ML estimates for known or invented materials (not calculations):

crystal & space group & functional & result \\
\hline
AcGaO$_6$RaTi & R3 & ML-r²SCANh & high-frequency dielectric constant 4.74 \\
BeAlF5 & C2221 & ML-HSE06 hybrid DFT & high-frequency dielectric constant 1.86 \\
Dy4B6O15 & C2/c & ML-HSE06, on the structure from r²SCAN+U & high-frequency dielectric constant 3.33 \\
Ag$_3$Br$_7$MgZn & P2$_1$/c & ML-r2SCAN meta-GGA & r2SCAN electronic dielectric constant 3.94 \\
Mn2O(LuO3) & P21/c & ML-HSE06 hybrid DFT & high-frequency dielectric constant 4.80 \\
Ag$_6$BrF$_3$Mo$_2$O$_7$ & P3m1 & ML-r2SCAN meta-GGA & high-frequency dielectric constant 4.58 \\
KO$_5$PdRbTe & C2/m & ML-r2SCAN meta-GGA & r2SCAN electronic dielectric constant 3.51 \\
Co$_2$Na$_2$O$_{11}$P$_2$V & P$\bar{1}$ & ML-r²SCAN+U and HSE06 & high-frequency dielectric constant 3.47 \\
RhGaO3 & P63/mmc & ML-HSE06, on the structure from r²SCAN & ion-clamped dielectric constant from the HSE06 hybrid functional 5.33 \\
InO$_6$V$_2$ & Cm & ML-HSE06 hybrid DFT & high-frequency dielectric constant 5.25 \\
Hf$_2$O$_{14}$TaV$_3$ & R$\bar{3}$ & ML-r²SCAN and HSE06 & high-frequency dielectric constant 3.64 \\
AuTiS2 & P63/mmc & ML-r²SCANh & high-frequency dielectric constant 11.9 \\
BiLiS$_2$ & I$\bar{4}$2d & ML-r2SCAN meta-GGA & r2SCAN electronic dielectric constant 7.08 \\
Ba$_8$FeNb$_6$O$_{24}$ & C2/m & ML-HSE06 hybrid DFT & high-frequency dielectric constant 4.55 \\
NO$_7$Ta$_2$ & P$\bar{1}$ & ML-r2SCAN meta-GGA & r2SCAN electronic dielectric constant 4.29 \\
O$_5$Sb$_2$ & C2 & ML-r2SCAN meta-GGA & high-frequency dielectric constant 4.35 \\
CaO$_4$Rh$_2$ & Fd$\bar{3}$m & ML-r2SCAN meta-GGA & r2SCAN electronic dielectric constant 6.18 \\
S$_2$Te & P1 & ML-HSE06 hybrid DFT & high-frequency dielectric constant 7.15 \\
CoO$_6$Sr$_2$Te & C2/m & ML-HSE06 hybrid DFT & high-frequency dielectric constant 3.80 \\
FeAs2O4 & I-4 & ML-HSE06, on the structure from r²SCAN+U & high-frequency dielectric constant 3.52 \\
AsBBaF$_{10}$ & Pnma & ML-r2SCAN meta-GGA & r2SCAN electronic dielectric constant 1.93 \\
AlLiS$_4$Zn$_2$ & I$\bar{4}$ & ML-r2SCAN meta-GGA & r2SCAN electronic dielectric constant 4.72 \\
Al$_6$Ba$_7$MnO$_{18}$ & R$\bar{3}$ & ML-r²SCAN+U and HSE06 & high-frequency dielectric constant 3.32 \\
AsBiCa$_2$Cs$_2$ & P4mm & ML-r2SCAN meta-GGA & high-frequency dielectric constant 5.94 \\
BS$_3$Sm & Pna2$_1$ & ML-HSE06 hybrid DFT & high-frequency dielectric constant 5.78 \\
AgBeAsS3 & Cc & ML-r2SCAN meta-GGA & high-frequency dielectric constant 7.39 \\
GdS$_3$Y & Pnma & ML-HSE06 hybrid DFT & high-frequency dielectric constant 6.61 \\
I$_6$Mo$_2$O$_{25}$WZn$_3$ & Pa$\bar{3}$ & ML-r²SCAN+U and HSE06 & high-frequency dielectric constant 4.09 \\
Mn$_4$O$_{20}$P$_5$V$_6$ & Fd$\bar{3}$m & ML-HSE06, on the structure from r²SCAN+U & high-frequency dielectric constant 4.01 \\
O$_4$PtSnZn$_2$ & P2$_1$2$_1$2 & ML-HSE06 hybrid DFT & high-frequency dielectric constant 5.30 \\
H$_5$O$_{10}$Sb$_3$ & P321 & ML-HSE06 hybrid DFT & high-frequency dielectric constant 3.12 \\
Ca$_2$Cu$_2$HfTe$_5$ & P$\bar{1}$ & ML-PBE0 & high-frequency dielectric constant 10.0 \\